Learned estimates of DFT results for real and hypothetical materials (not first-principles results)

Within ML-r²SCAN+rVV10, a-(Ta<sub>2</sub>O<sub>5</sub>)<sub>0.63</sub>(Al<sub>2</sub>O<sub>3</sub>)<sub>0.37</sub> (remark: a learned potential made the glass) is found to have a formation energy of -3.07 eV/atom. Within ML-r²SCAN+rVV10, amorphous Sb6Se56S38 (remark: a learned potential made the glass) is found to have a formation energy of 0.09 eV/atom.